Surrogate-model predictions

According to surrogate r2SCAN+rVV10, Im-3m K(110) on F-43m ScAuSn(110) (remark: this method failed a lab check: work of separation) has a work per unit area to separate the interface into two free surfaces of 1.16 J/m². According to surrogate r2SCAN+rVV10, a W(110) (Im-3m)/cubic NiMnSb(111) junction has a work per unit area to separate the interface into two free surfaces of 3.97 J/m². According to surrogate r2SCAN+rVV10, a cubic Ni(100)/orthorhombic SrSn(010) junction has a work per unit area to separate the interface into two free surfaces of 1.86 J/m². According to surrogate r2SCAN+rVV10, Fm-3m HoTe(100) on Pm-3m ScPt3(110) has a work per unit area to separate the interface into two free surfaces of 2.77 J/m². According to surrogate r2SCAN+rVV10, a hexagonal Ta2GaC(0001)/tetragonal ZnCN2(110) junction (remark: this method failed a lab check: work of separation) has a work per unit area to separate the interface into two free surfaces of 1.75 J/m². According to surrogate r2SCAN+rVV10, an orthorhombic WP2(010)/tetragonal ZnF2(100) junction (remark: this method failed a lab check: work of separation) has a work per unit area to separate the interface into two free surfaces of 0.3 J/m². According to surrogate r2SCAN+rVV10, Fd-3m LuRh2(100) on C2/c Cu6Sn5(001) has a work per unit area to separate the interface into two free surfaces of 3.35 J/m². According to surrogate r2SCAN+rVV10, a trigonal BaMg2Bi2(10-11)/trigonal CaSb2O6(11-20) junction has a work per unit area to separate the interface into two free surfaces of 1.19 J/m². At the surrogate r2SCAN+rVV10 level, a monoclinic CoGe(110)/cubic TbTe(100) junction shows a work per unit area to separate the interface into two free surfaces of 1.7 J/m². According to surrogate r2SCAN+rVV10, a hexagonal CdS(0001)B/trigonal Mg3Sb2(0001) junction has a work per unit area to separate the interface into two free surfaces of 1.16 J/m². At the surrogate r2SCAN+rVV10 level, a rhombohedral La4Ti3O12(10-14)/tetragonal Cu2CdSnS4(001) junction shows a work per unit area to separate the interface into two free surfaces of 0.73 J/m². According to surrogate r2SCAN+rVV10, a tetragonal MoO2(001)/tetragonal Pd4S(001) junction has a work per unit area to separate the interface into two free surfaces of 2.23 J/m². At the surrogate r2SCAN+rVV10 level, a cubic GaAs(110)/orthorhombic LaRhO3(001) junction shows a work per unit area to separate the interface into two free surfaces of 1.81 J/m². At the surrogate r2SCAN+rVV10 level, C2/m CoGe(001) on Fm-3m BaO(100) (remark: this method failed a lab check: work of separation) shows a work per unit area to separate the interface into two free surfaces of 1.61 J/m². At the surrogate r2SCAN+rVV10 level, a tetragonal Sn(110)/tetragonal CuAlTe2(110) junction (remark: this method failed a lab check: work of separation) shows a work per unit area to separate the interface into two free surfaces of 0.69 J/m². At the surrogate r2SCAN+rVV10 level, a cubic Rh(110)/orthorhombic TiSi(110) junction shows a work per unit area to separate the interface into two free surfaces of 5.08 J/m².